Calculated results with some random noise added

InGaZnO4 [P2/m], N on O's site next to Sn on In's site, an ordered alloy / approximate HSE06 (remark: N_O–Sn_In(+5) may not be converged; N_O(+4) may not be converged) / binding energy (positive if they attract) (N_O(+4) + Sn_In(+1) → N_O–Sn_In(+5)): -1.21 eV
3C-SiC, vacancy-mediated N diffusion on the Si sublattice, q = +1, unpaired electrons: 2 / approximate r²SCAN (remark: In r2SCAN a form with the empty site further from the guest, or the host further rearranged, lies up to 0.4 eV below the lowest compact form; In r2SCAN the search met a form with two or more host atoms on other elements' sites, 6.0 eV under the path's top; The r2SCAN search in 128 sites also met a path whose top is at only about 4.5 eV) / migration barrier (in all three dimensions): 5.24 eV
low quartz (SiO2), vacancy–Ge complex (v(Si)–Ge(Si)) / approximate HSE06 (remark: Ge_Si–v_Si can rearrange into a lower defect) / binding energy (positive if they attract) (between neutral defects): 0.69 eV
diamond cubic Si [Fd-3m], Sb–Bi complex (Sb(Si)–Bi(Si)) / approximate HSE06 / binding energy (positive if they attract) (Bi_Si(+1) + Sb_Si(+1) → Bi_Si–Sb_Si(+2)): -0.32 eV
monoclinic HfO2 [P21/c], Y on Hf's site next to interstitial F / approximate HSE06 (remark: Y_Hf–F_i(0) can rearrange into a lower defect; the host may rearrange around Y_Hf–F_i(0); Y_Hf–F_i can rearrange into a lower defect; the host may rearrange around F_i(0); F_i can rearrange into a lower defect) / binding energy (positive if they attract) (between neutral defects): 0.49 eV
monoclinic ZrO2 [P21/c], Si on Zr's site next to interstitial H / approximate HSE06 / binding energy (positive if they attract) (Si_Zr(0) + H_i(-1) → Si_Zr–H_i(-1)): 1.5 eV
alpha-Al2O3, vacancy–F complex (v(Al)–F(O)) / approximate HSE06 (remark: v_Al can rearrange into a lower defect) / binding energy (positive if they attract) (between neutral defects): 8.86 eV
cubic Sc2O3, vacancy–N complex (v(O)–N(O)) / approximate HSE06 (remark: N_O–v_O(+6) may not be converged) / binding energy (positive if they attract) (N_O(+4) + v_O(+2) → N_O–v_O(+6)): -1.91 eV
ordered Hf0.5Zr0.5O2 [Pc], La substituting for Zr (La(Zr)), ordered alloy / approximate HSE06 (remark: the host may rearrange around La_Zr(+1)) / transition level below conduction band (+1/0): 5.48 eV
2H-WSe2, vacancy–Re complex (v(W)–Re(W)) / approximate HSE06 (remark: at or just beyond a band edge in HSE06) / transition level above valence band (-2/-3): 1.72 eV
argutite (GeO2), N–N complex (N(O)–N(O)) / approximate HSE06 / binding energy (positive if they attract) (Fermi level at the conduction band's bottom): -0.37 eV
wurtzite ZnO, Ga–Cu complex (Ga(Zn)–Cu(Zn)) / approximate HSE06 / transition level above valence band (+1/0): 2.25 eV
zinc-blende ZnTe, interstitial Au (Au(i)) diffusion, q = -1 / approximate HSE06 / migration barrier (in all three dimensions): 0.17 eV
InP [F-43m], Ca migration by the vacancy mechanism, zinc-blende, on In's site, paired with a vacancy of In, charge -4 / approximate r²SCAN (remark: The guest and the vacancy have formal charges of one sign, so they may repel, and be kept together only by the definition) / migration barrier (in all three dimensions): 2.4 eV
diamond-cubic Ge [Fd-3m], vacancy–Sb complex (v(Ge)–Sb(Ge)) / approximate HSE06 / binding energy (positive if they attract) (between neutral defects): 1.73 eV
Ga2O3 [C2/m], Mo migration by the interstitial mechanism, β-phase, charge +2, unpaired electrons: 2 / approximate r²SCAN (remark: In r2SCAN a form with the displaced host atom further from the guest, or the host further rearranged, lies up to 0.3 eV below the lowest compact form) / migration barrier (along [0 1 0]): 1.17 eV
garnet Y3Al5O12, vacancy-mediated N diffusion on the O sublattice, q = -1 / approximate HSE06 (remark: At the highest saddle the closed shell isn't the lowest electronic state) / migration barrier (along [1 -1 -1]): 3.2 eV
rutile SnO2 [P4_2/mnm], Zn–In complex (Zn(Sn)–In(Sn)) / approximate HSE06 (remark: the host may rearrange around In_Sn–Zn_Sn(-1)) / binding energy (positive if they attract) (In_Sn(-1) + Zn_Sn(0) → In_Sn–Zn_Sn(-1)): 0.71 eV
rock-salt MgO, Sc–Ga complex (Sc(Mg)–Ga(Mg)) / approximate HSE06 / transition level below conduction band (+2/0): 1.21 eV
alpha-GaN, Li–Mn complex (Li(i)–Mn(Ga)) / approximate HSE06 / binding energy (positive if they attract) (Mn_Ga(0) + Li_i(+1) → Mn_Ga–Li_i(+1)): 0.08 eV
bixbyite Y2O3, interstitial Fe (Fe(i)) diffusion, q = +3, unpaired electrons: 5 / approximate r²SCAN / migration barrier (in all three dimensions): 1.48 eV
w-AlN, Ge–Ca complex (Ge(Al)–Ca(Al)) / approximate HSE06 / transition level above valence band (+2/+1): -0.42 eV
A-La2O3, vacancy–Sr complex (v(La)–Sr(La)) / approximate HSE06 (remark: the host may rearrange around Sr_La–v_La(0); the host may rearrange around v_La(0)) / binding energy (positive if they attract) (between neutral defects): 1.27 eV
beta-Si3N4 [P63/m], Mg on Si's site next to Si on N's site / approximate HSE06 / binding energy (positive if they attract) (Mg_Si(0) + Si_N(+2) + h⁺ → Mg_Si–Si_N(+3)): 9.23 eV